orthorhombic Li4Ag2Te3 (space group Cmcm, no. 63) by ML-DFT-r2SCAN => optical permittivity ε_opt 6.64
rhombohedral MgNb2O6 (space group R3, no. 146) by ML-r2SCANh => optical permittivity ε_opt 4.52